Estimates for ideal, clean interfaces

Pnma CaSnO3(010) on Cmc21 BaMgF4(010) was studied in ML-r2SCAN+rVV10, where its work of interfacial separation equals 0.8 J/m².

Within ML-r2SCAN+rVV10, F-43m TiCoSb(110) on Cmce LaOS(111) is found to have a work of interfacial separation of 1.7 J/m².